Surrogate-model predictions

| crystal | symmetry | case | method | result |
|---|---|---|---|---|
| SiC | P63mc | Zr hopping via vacancies, 4H, on Si's site, paired with a vacancy of Si, charge +4 | estimated HSE06 | activation energy for migration 4.43 eV |
| wurtzite GaN | P63mc | B-on-Ga substitution directly beside a single Mn interstitial | ML-HSE06 | binding energy when E_F lies at the conduction band's bottom 1.07 eV |
| polar orthorhombic HfO2 | - | 1NN complex of an interstitial Na atom with a vacancy left by a missing O atom | ML-estimated HSE06 | pair binding energy at total charge 0 0.95 eV |
| α-Al2O3 | - | -5 state of Al-site Cu with an adjacent Al vacancy | estimated HSE06 | migration enthalpy 2.21 eV |
| Si-I | - | interstitial O beside Ag substituting for Si | ML-predicted HSE06 | binding energy for E_F pinned at the conduction band's bottom 0.48 eV |